* Ca3BiO4(OH)2 in P21/m: ML-HSE06 electronic polarisability 17.9 Å³ per formula unit
* triclinic AgZr2(PO4)3 in P1: ML-HSE06 electronic polarisability 24.4 Å³ per formula unit
* orthorhombic AgPdInS4 in Imma: ML-r2SCAN electronic polarisability 28.2 Å³ per formula unit
* Cu2BeGeS4 in I-4: ML-r2SCAN and r2SCAN+rVV10 electronic polarisability 22.2 Å³ per formula unit
* orthorhombic Sr3SnH2 in Cmcm: ML-HSE06 electronic polarisability 28.8 Å³ per formula unit
* trigonal Na4V2O7 in P-3m1: ML-HSE06 electronic polarisability 16.2 Å³ per formula unit
* Al2MoO6 in P42/mnm: ML-r2SCAN electronic polarisability 12.1 Å³ per formula unit
* rhombohedral Sr4SnGeO4 in R-3m: ML-r2SCAN electronic polarisability 32.2 Å³ per formula unit
* NaCoAsO4 in R3: ML-r2SCAN+U and HSE06 electronic polarisability 8.5 Å³ per formula unit
* Sr6Ga2Al4O15 in C2: ML-r2SCAN electronic polarisability 38.6 Å³ per formula unit
* AlMgVO5 in P21/c: ML-HSE06 electronic polarisability 9.3 Å³ per formula unit
* tetragonal MoF4 in P4_2/mnm: ML-HSE06 electronic polarisability 5.50 Å³ per formula unit
* VTc2O9 in Cmc21: ML-r2SCAN+U+rVV10 and HSE06 electronic polarisability 19.8 Å³ per formula unit
* tetragonal NdOF in P4/nmm: ML-HSE06 electronic polarisability 4.55 Å³ per formula unit
* rhombohedral CaHf(AlO3)2 in R-3c: ML-r2SCAN electronic polarisability 12.3 Å³ per formula unit
* monoclinic Ba3SrBe2W2O12 in P2_1/c: ML-HSE06 electronic polarisability 31.7 Å³ per formula unit
* hexagonal Na2TiF6 in P-62m: ML-HSE06 electronic polarisability 7.0 Å³ per formula unit
* MgMoF5 in C2/c: ML-r2SCAN+U and HSE06 electronic polarisability 6.48 Å³ per formula unit
* monoclinic Mg2Ca2As2O in C2/c: ML-HSE06 electronic polarisability 22.1 Å³ per formula unit
* BaFeMoO6 in P212121: ML-HSE06 electronic polarisability 17.2 Å³ per formula unit
* Ba2AcSbO6 in P63: ML-r2SCAN electronic polarisability 20.0 Å³ per formula unit
* tetragonal NiF4 in P4_2/mnm: ML-r2SCAN+U+rVV10 and HSE06 electronic polarisability 5.27 Å³ per formula unit
* tetragonal Ca3Cr2O7 in I4/mmm: ML-r2SCAN+U and HSE06 electronic polarisability 18.6 Å³ per formula unit
* trigonal Sr3Y3SbSi2O14 in P321: ML-r2SCAN electronic polarisability 34.1 Å³ per formula unit